1. SrBAlO4 (space group C2): ML-HSE06 electronic part of the relative permittivity (ε_el) 2.7